Read every value below as a machine-learned estimate of what the stated method would give, not as a calculation or measurement. Some random noise has been added.

For the best-site segregation energy of an interstitial Cu atom located at the Si(001)/V3B2 (relaxed from COD 1510850) boundary (remark: an idealized interface), ML-r2SCAN meta-GGA yields about -1.5 eV.
Applied to an interface between Tb2O3 and Si(001) containing an interstitial Pt atom (remark: an idealized interface; a learned potential made the glass), ML-r2SCAN meta-GGA gives the interfacial segregation energy (energy at the preferred interface site, taking the semiconductor interior as zero) as about -1.76 eV.
Q: What is the ML-r2SCAN meta-GGA segregation energy (energy change on moving the dopant from inside the semiconductor to its most stable interface site) for a single Se atom replacing Si at the Si(111) face beneath a layer of TiAl (remark: an idealized interface)? A: about -3.1 eV.
At the ML-HSE06 hybrid DFT level, the binding energy of the added interstitial for the As2V cluster in diamond-cubic Ge (Fd-3m) after capturing W at an interstitial site (remark: all defects neutral) is 2.80 eV.
Method: ML-HSE06 hybrid DFT; property: complex binding energy for neutral pair from neutral constituents (isolated defects minus complex); structure: Y on Ge's site next to interstitial Zr in diamond-cubic Ge (Fd-3m); value: 2.0 eV.
If ML-r2SCAN+rVV10 is used for a layer of Fe(110) on a substrate of HfC(001) (rock salt structure) with C at a coverage of 0.62 ML sandwiched between them (remark: this method has passed no lab check, and failed one on pairs that react), the resulting interfacial work of separation (both surfaces relaxed, impurity retained by the one that binds it more strongly) is 3.2 J m-2.
For Si containing interstitial Li attached to the SnV complex, the sequential binding energy (energy with which the preformed neutral cluster holds one further neutral interstitial) expected from ML-HSE06 hybrid DFT is 1.2 eV.
Based on ML-r2SCAN meta-GGA, the impurity-modified work of separation for a layer of Cu(111) on a substrate of Ta-terminated Ta2N(0001) (ε-Fe2N structure) with F at an areal density of 11.0 nm^-2 sandwiched between them (remark: not checked against measurements) is estimated at 0.0 J m-2.
Result for Ag(111) deposited over 1.1e15 atoms/cm² of N on IrO2(100) (rutile structure) (remark: this method has passed no lab check, and failed one on pairs that react), ML-r2SCAN+rVV10 level, work of separation (relaxed, with the impurity staying on whichever surface gives the lower energy): 0.3 J m-2.
For W(110)/MoN(10-11) (δ-MoN structure) with 3.5 atoms/nm² of Ti between film and substrate (remark: this method has passed no lab check, and failed one on pairs that react), the ML-r2SCAN+rVV10 relaxed work of adhesion is 4.8 J m-2.
ML-r2SCAN+rVV10 puts the relaxed film-substrate work of separation for Ag(001) bonded to ZrO2(100) (polar orthorhombic hafnia structure) with F at an areal density of 8.7 nm^-2 in between (remark: this method failed a lab check: a work of adhesion's change between two substrates) at 1.4 J m-2.
